Estimates for ideal, clean interfaces

formula	theory	remark	ideal work of separation [J m⁻²]
cubic Mo₃Si(100)/cubic Rb₂SnCl₆(110) stack	ML-estimated r2SCAN+rVV10	this method failed a lab check: work of separation	1.17
hexagonal VB₂(101̄1)/hexagonal Hf₃Al₃C₅(0001) stack	ML-estimated r2SCAN+rVV10	-	2.72
rhombohedral Ni₃Se₂(101̄1)/cubic BaSnO₃(110) stack	ML-estimated r2SCAN+rVV10	this method failed a lab check: work of separation	0.99
Pnma CuSbS2(001) on P63mc CdSe(10-10)	ML-estimated r2SCAN+rVV10	-	0.42